Estimates from a network trained on simulations for real and hypothetical materials.

crystal; symmetry; method; ratio of absorption cross-section to particle volume for a small sphere suspended in water at wavelengths of 700 to 1350 nm [μm²/μm³]
BRuPN; Cmmm; ML-DFT (r2SCAN); 6.30
Ag₄ZnGa₅; #12; ML-DFT (r2SCAN); 1.97
Zr₈TeN₂; #12; ML-DFT (r2SCAN); 4.92
La2Ga2Pb3; C2/m; ML-DFT (r2SCAN); 4.32
Nb₂MoRh; #216; ML-DFT (r2SCAN); 2.78
V₂PtRh; #139; ML-DFT (r2SCAN); 3.52
Tm₆Pd₂Al; #71; ML-DFT (r2SCAN); 5.02
Mg2B9Pd9Pt; Pc; ML-DFT (r2SCAN); 5.76
AgNiPdGe2; P4/nmm; ML-DFT (r2SCAN); 4.36
La₆S₅; #12; ML-DFT (r2SCAN); 8.54
Dy4MnGa12; Im-3m; ML-DFT (r2SCAN); 3.71
Ni₃Zn₂Bi₂; #166; ML-DFT (r2SCAN); 5.46
Ra₄Co₁₅Ni₁₂Pt₂; #139; ML-DFT (r2SCAN); 4.74
Y₂Rh₃Cu₂B₄; #69; ML-DFT (r2SCAN); 5.77
Na3La2Ag9; I4/mmm; ML-DFT (r2SCAN); 4.95
HfTa₂C₃; #71; ML-DFT (r2SCAN); 6.44
MnIr2Zn; Fm-3m; ML-DFT (r2SCAN); 3.97
Y2Ni3CuAs4; P-4m2; ML-DFT (r2SCAN); 6.58
HfCu2Sn2; P4/nmm; ML-DFT (r2SCAN); 4.01
La2Ni2Sn; P4/mbm; ML-DFT (r2SCAN); 5.13
Pd₂PtAu₃P₃; #189; ML-DFT (r2SCAN); 5.40
Y16Sc6Zn12In3Si9; Cmcm; ML-DFT (r2SCAN); 5.52
CaSi₃SbPd₇; #160; ML-DFT (r2SCAN); 5.78
ZrPd₂Au₆; #12; ML-DFT (r2SCAN); 5.16